# Predictions of a model fitted to DFT

## orthorhombic C₁₈H₁₆N₄O (P2₁2₁2₁, #19)
ML-DFT-r2SCAN results
total (electronic + ionic) dielectric constant: 3.81